ML estimates for real and hypothetical materials

La3Ag3Sb4 [P21]; ML-r²SCAN; hole mass 0.6 m_e
orthorhombic Ba₃BiP [Pnma]; ML-r2SCAN+rVV10; hole mass 1.4 m_e
monoclinic Ag₂HgSnSeS₃ [Cm]; ML-r2SCAN+rVV10; hole mass 0.8 m_e
Na2PdF4 [P21/c]; ML-r²SCAN; hole mass 6 m_e
Na3NbSe4 [P-43m]; ML-r2SCAN+rVV10; hole mass 2.6 m_e
alpha-Li₃V₂(PO₄)₃; ML-r2SCAN+U; hole mass 14 m_e
monoclinic TiPoS₄ [C2/m]; ML-HSE06 + spin-orbit coupling; hole mass 0.4 m_e
monoclinic PaVO₅ [C2]; ML-r2SCAN+rVV10; hole mass 2.1 m_e
orthorhombic YVO₄ (yttrium orthovanadate) [Cmcm]; ML-r²SCAN; hole mass 3.0 m_e
trigonal GdTiCl₆ [P3̄1m]; ML-r2SCAN+U+rVV10; hole mass 13 m_e
triclinic C₁₆H₂₀BrN₄NaO₄S₆ [P1̄]; ML-r2SCAN+rVV10; hole mass 10 m_e
monoclinic Bi(TeO₃)At [P2₁/c]; ML-r2SCAN+rVV10; hole mass 1.6 m_e
monoclinic C₅H₅N₃O₄ [P2₁/c]; ML-r2SCAN, averaged at 300 K, over all directions; mean hole mass 9 mₑ
triclinic Cs₂Ta₆Al₂Fe₁₆O₄₃ [P1̄]; ML-r²SCAN; hole mass 11 m_e
hexagonal Mg₄P₆N₁₂Te [P6₃mc]; ML-r²SCAN; hole mass 5 m_e
monoclinic LiMn₆O₁₂ [Cc]; ML-r2SCAN+U; hole mass 12 m_e
InIrBr6 [C2]; ML-r2SCAN+rVV10; hole mass 1.9 m_e
tetragonal Cs₂YNiOF₅ [I4mm]; ML-r2SCAN+U; hole mass 4 m_e
Mg4MnTiO8 [P2/m]; ML-r2SCAN+U; hole mass 4 m_e
monoclinic Na₂Li₆Pa₂SeS₈ [P2/m]; ML-r2SCAN+rVV10; hole mass 1.6 m_e
orthorhombic RbLaMgSe₃ [Cmcm]; ML-r2SCAN+rVV10; hole mass 1.7 m_e
triclinic Cs₃SrBSb₄O₁₅ [P1̄]; ML-r²SCAN; hole mass 19 m_e
trigonal Cs₆PtGa₄S₁₀ [P3̄]; ML-r2SCAN, without spin-orbit coupling, averaged at 300 K, over all directions; mean hole mass 11 mₑ
rhombohedral NaSmS₂ [R3̄m]; ML-r2SCAN+rVV10; hole mass 1.1 m_e
orthorhombic In₂GaAs₃Se₉ [Pmn2₁]; ML-r2SCAN+rVV10; hole mass 1.7 m_e
monoclinic Ba₃Mg₆W₄O₂₁ [C2]; ML-r²SCAN; hole mass 7 m_e
monoclinic MgZnScAlS₅ [Pm]; ML-r²SCAN; hole mass 1.1 m_e
K2SrPuO4 [P2/m]; ML-r²SCAN; hole mass 7 m_e
BiMn2O5 [Pbam]; ML-r2SCAN+U; hole mass 4 m_e
Ag2NiMnTi2O8 [C2/m]; ML-r2SCAN+U; hole mass 2.6 m_e
hexagonal K₃HoTi₂O₇ [P6₃/mcm]; ML-r²SCAN; hole mass 2.0 m_e
triclinic Zn₂Ag₄AtI₇ [P1̄]; ML-r2SCAN+rVV10; hole mass 1.3 m_e